Learned estimates of DFT results for materials that may not exist (not calculations)

Compound, Theory, Remark, Ideal work of separation [J/m2]
Zn2PN3 (100) [Cmc2_1] grown on Co2B (211) [I4/mcm], ML-r2SCAN+rVV10, this method failed a lab check, 2.31